Surrogate-model predictions

## tetragonal tin(II) oxide, diffusion of interstitial tungsten, 2+ charge state
estimated r2SCAN meta-GGA results
migration barrier: 1.39 eV

## bixbyite yttrium sesquioxide, complex formed by substitutional silicon on the yttrium site and a carbon interstitial defect
ML-predicted HSE06 hybrid DFT results
association energy ((Si_Y–Cᵢ)[-1] from Si_Y[+1] + Cᵢ[-2], energy cost of separating the pair): 2.32 eV

## bixbyite diindium trioxide, vacancy-assisted diffusion of substitutional chlorine on oxygen sites, 1+ charge state
ML-predicted HSE06 hybrid DFT results
migration barrier: 2.81 eV

## 4H-carborundum, complex formed by substitutional antimony on the silicon site and substitutional scandium on the silicon site
surrogate HSE06 hybrid DFT results
association energy ((Sb_Si–Sc_Si)[0] from Sb_Si[+1] + Sc_Si[-1], energy cost of separating the pair): 0.34 eV

## monoclinic hafnium(IV) oxide, complex formed by substitutional lutetium on the hafnium site and the oxygen self-interstitial
estimated HSE06 hybrid DFT results
remark: shallow levels aren't counted
ε(-1/-3) − E_v: 2.7 eV

## corundum (aluminum(III) oxide), complex formed by substitutional lanthanum on the aluminum site and substitutional sodium on the aluminum site
ML-estimated HSE06 hybrid DFT results
association energy ((La_Al–Na_Al)[+1] from La_Al[+1] + Na_Al[0], energy cost of separating the pair): 1.2 eV

## monoclinic gallium sesquioxide, complex formed by substitutional tin on the gallium site and the gallium self-interstitial
estimated HSE06 hybrid DFT results
association energy (neutral defects, energy cost of separating the pair): -0.23 eV

## diamond-cubic germanium, diffusion of interstitial tungsten, 2+ charge state
surrogate HSE06 hybrid DFT results
migration barrier: 1.2 eV

## ZB gallium monoarsenide, complex formed by substitutional aluminum on the gallium site and substitutional iron on the gallium site
ML-estimated HSE06 hybrid DFT results
association energy ((Al_Ga–Fe_Ga)[0] from Al_Ga[0] + Fe_Ga[0], energy cost of separating the pair): 0.03 eV

## h-boron nitride, complex formed by substitutional oxygen on the nitrogen site and substitutional strontium on the boron site
ML-predicted HSE06 hybrid DFT results
association energy ((O_N–Sr_B)[-2] from O_N[-1] + Sr_B[-1], energy cost of separating the pair): 4.12 eV

## alpha-quartz SiO2 (P3221), Cd on Si's site next to Hf on Si's site
ML-HSE06 hybrid DFT results
association energy (E_F at the VBM, energy cost of separating the pair): 0.55 eV

## rhombohedral yttrium oxide fluoride, diffusion of interstitial vanadium, 2+ charge state
ML-estimated HSE06 hybrid DFT results
migration barrier: 1.92 eV

## zircon (ZrSiO₄), complex formed by substitutional indium on the zirconium site and substitutional lutetium on the silicon site
surrogate HSE06 hybrid DFT results
remark: shallow levels aren't counted
ε(+2/+1) − E_v: 0.07 eV

## rutile SnO2 (P42/mnm), Si on Sn's site next to a vacancy of Sn
estimated HSE06 hybrid DFT results
association energy ((Si_Sn–V_Sn)[-3] from Si_Sn[0] + V_Sn[-3], energy cost of separating the pair): 0.98 eV

## monoclinic ZrO2 (P21/c), P on O's site next to Y on Zr's site
surrogate HSE06 hybrid DFT results
association energy (Fermi level at the host's own trapped hole's level, energy cost of separating the pair): 1.18 eV

## cuprite red copper oxide, complex formed by substitutional fluorine on the oxygen site and substitutional yttrium on the copper site
ML-estimated HSE06 hybrid DFT results
association energy ((F_O–Y_Cu)[0] from F_O[-1] + Y_Cu[+1], energy cost of separating the pair): 1.19 eV

## wurtzite aluminium nitride (P6₃mc), complex formed by substitutional arsenic on the nitrogen site and a cobalt interstitial defect
surrogate HSE06 hybrid DFT results
association energy (E_F at midgap, energy cost of separating the pair): 0.3 eV

## wurtzite GaN (P63mc), Cu on Ga's site next to interstitial H
ML-predicted HSE06 hybrid DFT results
remark: shallow levels aren't counted
ε(0/-1) − E_v: 1.01 eV

## β-Si3N4 (P63/m), As on N's site next to a vacancy of Si
estimated HSE06 hybrid DFT results
remark: shallow levels aren't counted
ε(+2/0) − E_v: 1.44 eV

## ZB indium monophosphide, complex formed by substitutional magnesium on the indium site and a chlorine interstitial defect
surrogate HSE06 hybrid DFT results
association energy ((Mg_In–Clᵢ)[-2] from Mg_In[-1] + Clᵢ[-1], energy cost of separating the pair): 0.03 eV

## diamond-cubic elemental silicon, diffusion of interstitial bismuth, 1- charge state
ML-predicted r2SCAN meta-GGA results
migration barrier: 1.14 eV

## wurtzite beryllium monoxide, diffusion of interstitial gold, neutral charge state
ML-HSE06 hybrid DFT results
migration barrier: 0.88 eV